Estimates from a network trained on simulations.

According to ML-r2SCAN+rVV10 with HSE06 band edges, palmierite-type Ba3P2O8(0001) deposited on tetragonal SnO(001) has a VBM of the film relative to the substrate of -1.24 eV.

According to ML-r2SCAN+rVV10 with HSE06 band edges, rhombohedral ZnPtF6(01-12) deposited on trigonal SiO2(01-11), coincidence cell 2 has a VBM of the film relative to the substrate of -0.10 eV.

According to ML-r2SCAN+rVV10 with HSE06 band edges, hexagonal Si3N4(10-10) deposited on cubic CaTe(100) has a VBM of the film relative to the substrate of -1.88 eV.

According to ML-r2SCAN+rVV10 with HSE06 band edges, orthorhombic Pb3O4(100) deposited on hexagonal MoSe2(0001), coincidence cell 2 has a VBM of the film relative to the substrate of -1.06 eV.

At the ML-r2SCAN+rVV10 with HSE06 band edges level, P63/mmc MgMoN2(10-10) on C2/c BiO2(001) shows a VBM of the film relative to the substrate of 2.45 eV.

According to ML-r2SCAN+rVV10 with HSE06 band edges, P213 RuSi(100) on I-42d CuGaS2(103) has a VBM of the film relative to the substrate of 0.56 eV.

At the ML-r2SCAN+rVV10 with HSE06 band edges level, tetragonal LaCuOSe(100) deposited on cubic AgSbF6(100) shows a VBM of the film relative to the substrate of 3.09 eV.

At the ML-r2SCAN+rVV10 with HSE06 band edges level, tetragonal TmOI(001) deposited on tetragonal BaSe3(001) (remark: 4f levels left out) shows a VBM of the film relative to the substrate of -0.20 eV.